Machine-learning estimates, not calculations

With estimated r²SCAN+rVV10, we obtain for Fd-3m HfMo2(110) on Fm-3m ThN(100) a work of separation of 3.19 J/m².

Calculations on hexagonal YSi₂(112̄0) on top of hexagonal Hf₅Ge₃(0001) with estimated r²SCAN+rVV10 yield a work of separation of 2.9 J/m².

Calculations on tetragonal HfH₂(101) on top of hexagonal Ti₅Si₃(101̄1) with estimated r²SCAN+rVV10 yield a work of separation of 2.91 J/m².

Calculations on cubic Co(111) on top of cubic LaRh₂(111) with estimated r²SCAN+rVV10 yield a work of separation of 2.83 J/m².

Calculations on hexagonal LiPd(101̄1) on top of trigonal Ti₃O(101̄0) with estimated r²SCAN+rVV10 yield a work of separation of 2.69 J/m².

With estimated r²SCAN+rVV10, we obtain for orthorhombic Ir₃Si₄(100) on top of tetragonal MnPd(101) a work of separation of 3.41 J/m².

With estimated r²SCAN+rVV10, we obtain for tetragonal YB₄(100) on top of hexagonal Ta₂GaC(0001) a work of separation of 3.09 J/m².

Calculations on hexagonal YCu₅(0001) on top of orthorhombic FeAs₂(010) with estimated r²SCAN+rVV10 (remark: this method failed a lab check: work of separation) yield a work of separation of 2.47 J/m².

With estimated r²SCAN+rVV10, we obtain for tetragonal InBi(001) on top of hexagonal Ti₃Al(0001) a work of separation of 1.92 J/m².

With estimated r²SCAN+rVV10, we obtain for hexagonal TlInS₂(0001) on top of monoclinic Sc₂Si₂O₇(110) a work of separation of 0.23 J/m².

With estimated r²SCAN+rVV10, we obtain for tetragonal TaRu(101) on top of cubic KH(110) (remark: this method failed a lab check: work of separation) a work of separation of 1.26 J/m².

Calculations on Rh(111) bonded to rutile-structured SiO₂(110) with estimated r²SCAN+rVV10 (remark: this method failed a lab check: a work of adhesion's change between two substrates) yield a work of separation of 0.95 J/m².

Calculations on Pnma CoB(110) on C2/m CoGe(110) with estimated r²SCAN+rVV10 yield a work of separation of 4.32 J/m².

With estimated r²SCAN+rVV10, we obtain for hexagonal AuSn(101̄0) on top of orthorhombic SrZrO₃(010) (remark: this method failed a lab check: work of separation) a work of separation of 0.82 J/m².

Calculations on cubic PdGa(100) on top of cubic TiN(100) with estimated r²SCAN+rVV10 yield a work of separation of 1.43 J/m².

Calculations on tetragonal Fe₂B(101) on top of rhombohedral PtTe(0001) with estimated r²SCAN+rVV10 yield a work of separation of 1.63 J/m².

Calculations on tetragonal Ti₂N(110) on top of orthorhombic NiSi(001) with estimated r²SCAN+rVV10 yield a work of separation of 4.43 J/m².

With estimated r²SCAN+rVV10, we obtain for Fm-3m Co2MnSn(100) on P4/mmm PdHg(101) a work of separation of 3.14 J/m².

Calculations on Cmce CoGe2(201) on Fd-3m LaRh2(100) with estimated r²SCAN+rVV10 yield a work of separation of 3.14 J/m².

With estimated r²SCAN+rVV10, we obtain for cubic Al(111) on top of hexagonal CdSe(0001)B (remark: this method failed a lab check: work of separation) a work of separation of 0.78 J/m².

Calculations on orthorhombic TaB(111) on top of monoclinic NbSb₂(101̄) with estimated r²SCAN+rVV10 yield a work of separation of 1.99 J/m².

Calculations on I41md TaAs(103) on P-3m1 Nd2O2Se(0001) with estimated r²SCAN+rVV10 (remark: this method failed a lab check: work of separation) yield a work of separation of 1.06 J/m².

Calculations on tetragonal TaO₂(100) on top of hexagonal Hf₃Al₃C₅(0001) with estimated r²SCAN+rVV10 yield a work of separation of 2.6 J/m².

Calculations on rhombohedral Al₂O₃(011̄2) on top of tetragonal SrWO₄(101) with estimated r²SCAN+rVV10 yield a work of separation of 0.8 J/m².

With estimated r²SCAN+rVV10, we obtain for orthorhombic YCrO₃(001) on top of rhombohedral LiCoO₂(0001) a work of separation of 0.91 J/m².

Calculations on Pnma PtSi(100) on P63/mmc MgMoN2(10-10) with estimated r²SCAN+rVV10 (remark: this method failed a lab check: work of separation) yield a work of separation of 2.14 J/m².

Calculations on hexagonal NbB₂(101̄1) on top of hexagonal Hf(101̄0) with estimated r²SCAN+rVV10 yield a work of separation of 3.96 J/m².

With estimated r²SCAN+rVV10, we obtain for cubic Ir(111) on top of hexagonal YCo₅(0001) a work of separation of 4.89 J/m².

Calculations on cubic BaMoO₃(111) on top of trigonal Sb₂Te(0001) with estimated r²SCAN+rVV10 yield a work of separation of 1.43 J/m².

With estimated r²SCAN+rVV10, we obtain for cubic BN(110) on top of cubic LiI(110) a work of separation of 0.31 J/m².

With estimated r²SCAN+rVV10, we obtain for tetragonal TiAl(101) on top of cubic Ba₂MgWO₆(110) (remark: this method failed a lab check: work of separation) a work of separation of 1.7 J/m².

With estimated r²SCAN+rVV10, we obtain for Cmcm CaAg(001) on R-3m B13C2(0001) a work of separation of 2.64 J/m².